Surrogate-model predictions

estimated r2SCAN+rVV10 run on film of Na2Te(111) (Fm-3m) on TiS2(0001) (P-3m1) finished: work of separation = 0.38 J/m²
estimated r2SCAN+rVV10 run on Pm-3m TmTl(100) on Fm-3m Ir(111) finished: work of separation = 4.44 J/m²
estimated r2SCAN+rVV10 run on film of ZrTe(11-20) (P-6m2) on Ir(100) (Fm-3m) finished: work of separation = 3.7 J/m²
estimated r2SCAN+rVV10 run on film of Ir3Si(110) (I4/mcm) on SnS2(0001) (P-3m1) (remark: this method failed a lab check: work of separation) finished: work of separation = 1.9 J/m²
estimated r2SCAN+rVV10 run on film of Fe3O4(100) (Fd-3m) on MoC(10-10) (P-6m2) finished: work of separation = 3.61 J/m²
estimated r2SCAN+rVV10 run on film of La2Pd2O5(110) (P42/m) on BaNiO3(10-10) (P63/mmc) finished: work of separation = 1.3 J/m²
estimated r2SCAN+rVV10 run on film of YSi2(103) (I41/amd) on ScSi(010) (Cmcm) finished: work of separation = 1.83 J/m²
estimated r2SCAN+rVV10 run on Nb(110) on diamond-structured C(001) (remark: this method failed its lab check) finished: work of separation = 4.27 J/m²
estimated r2SCAN+rVV10 run on R-3m B(11-20) on P-3m1 CaMg2As2(10-11) finished: work of separation = 1.34 J/m²
estimated r2SCAN+rVV10 run on film of Nb3Pt(110) (Pm-3n) on RuAl(110) (Pm-3m) finished: work of separation = 4.71 J/m²
estimated r2SCAN+rVV10 run on Pa-3 RuS2(100) on P4/nmm CaHBr(001) finished: work of separation = 0.56 J/m²
estimated r2SCAN+rVV10 run on Sr(001) on Ta2O5(100) (remark: this method failed a lab check: a work of adhesion's change between two substrates) finished: work of separation = 1.28 J/m²
estimated r2SCAN+rVV10 run on film of MoN(10-11) (P63mc) on OsP2(010) (Pnnm) (remark: this method failed a lab check: work of separation) finished: work of separation = 2.86 J/m²
estimated r2SCAN+rVV10 run on film of Ag(111) (Fm-3m) on PbI2(0001) (P63mc) (remark: this method failed a lab check: work of separation) finished: work of separation = 0.39 J/m²
estimated r2SCAN+rVV10 run on P63/mmc V2AlC(10-10) on I41/amd Sn(101) finished: work of separation = 1.76 J/m²
estimated r2SCAN+rVV10 run on Pbcn FeAl3Si2(001) on Fm-3m LiF(100) (remark: this method failed a lab check: work of separation) finished: work of separation = 0.58 J/m²
estimated r2SCAN+rVV10 run on Fm-3m TaN(100) on Pm-3m TbHg(110) finished: work of separation = 2.28 J/m²
estimated r2SCAN+rVV10 run on Ca(001) on Si-terminated W5Si3(110) (remark: this method has passed no lab check, and failed one on pairs that react) finished: work of separation = 2.2 J/m²
estimated r2SCAN+rVV10 run on Fm-3m Rh(111) on Pm-3n W(111) finished: work of separation = 5.82 J/m²
estimated r2SCAN+rVV10 run on P-6m2 WC(10-11) on P63/mmc Nb2AlC(0001) finished: work of separation = 5.51 J/m²
estimated r2SCAN+rVV10 run on film of CuS(0001) (P63/mmc) on Ir(110) (Fm-3m) finished: work of separation = 2.88 J/m²
estimated r2SCAN+rVV10 run on P21/m NbSe3(001) on R3m MoS2(0001) (remark: this method failed a lab check: work of separation) finished: work of separation = 0.32 J/m²
estimated r2SCAN+rVV10 run on film of VTc(111) (Pm-3m) on W2C(101) (Pbcn) finished: work of separation = 5.53 J/m²
estimated r2SCAN+rVV10 run on I4/mmm Pt2Si(112) on P6/mmm LaCu2(10-11) finished: work of separation = 2.95 J/m²
estimated r2SCAN+rVV10 run on film of Cu(100) (Fm-3m) on V2C(010) (Pbcn) finished: work of separation = 3.51 J/m²
estimated r2SCAN+rVV10 run on film of YSi2(001) (I41/amd) on TiTc(100) (Pm-3m) finished: work of separation = 4.68 J/m²
estimated r2SCAN+rVV10 run on film of V2AlC(0001) (P63/mmc) on CaAgAs(10-10) (P-62m) (remark: this method failed a lab check: work of separation) finished: work of separation = 3.19 J/m²
estimated r2SCAN+rVV10 run on film of Li2Se(111) (Fm-3m) on InTaO4(010) (P2/c) finished: work of separation = 0.77 J/m²
estimated r2SCAN+rVV10 run on P3121 AlAsO4(0001) on P-3m1 Ho2O2Se(0001) finished: work of separation = 1.51 J/m²
estimated r2SCAN+rVV10 run on film of LiPd(10-10) (P-6m2) on SrCaSi(001) (Pnma) (remark: this method failed a lab check: work of separation) finished: work of separation = 2.23 J/m²
estimated r2SCAN+rVV10 run on film of PrMg(100) (Pm-3m) on Si(100) (Fd-3m) (remark: this method failed a lab check: work of separation) finished: work of separation = 3.64 J/m²
estimated r2SCAN+rVV10 run on Fm-3m InTe(110) on P21/m NbSe3(001) finished: work of separation = 0.51 J/m²